Estimates from a network trained on simulations

When a dilute Ba dopant in hcp sodium is calculated with ML-DFT (r2SCAN), the heat of solution ΔH_sol from the pure element is 0.3 eV.